Estimates for ideal, clean interfaces

ML-predicted r2SCAN+rVV10 gives Cu(001) on a HfO$_{2}$(001) (baddeleyite type) substrate (remark: this method failed a lab check: a work of adhesion's change between two substrates) a reversible work per unit area to separate the interface into two free surfaces of 1.28 J/m^2.
ML-predicted r2SCAN+rVV10 predicts that P63/mmc MoS2(0001) on P63/mmc BN(0001) has a work per unit area to separate the interface into two free surfaces of 0.34 J/m^2.
ML-predicted r2SCAN+rVV10 predicts that Fm-3m Cu(100) on P6/mmm FeSn(20-21) has a work per unit area to separate the interface into two free surfaces of 2.62 J/m^2.
ML-predicted r2SCAN+rVV10 predicts that cubic MgAu(110) on top of cubic LaRu$_{2}$(100) has a work per unit area to separate the interface into two free surfaces of 2.42 J/m^2.
ML-predicted r2SCAN+rVV10 predicts that W(110) on a B-type pentoxide-type Ta$_{2}$O$_{5}$(110) substrate (remark: this method failed a lab check: a work of adhesion's change between two substrates) has a reversible work per unit area to separate the interface into two free surfaces of 1.65 J/m^2.
ML-predicted r2SCAN+rVV10 gives cubic ScB$_{12}$(110) on top of B2 HoMg(110) a work per unit area to separate the interface into two free surfaces of 3.9 J/m^2.
ML-predicted r2SCAN+rVV10 predicts that marcasite-type OsSb$_{2}$(101) on top of tetragonal HgCdTe$_{2}$(001) [zincblende (100)] has a work per unit area to separate the interface into two free surfaces of 0.92 J/m^2.
ML-predicted r2SCAN+rVV10 predicts that rock-salt KF(100) on top of monoclinic BiVO$_{4}$(010) has a work per unit area to separate the interface into two free surfaces of 0.58 J/m^2.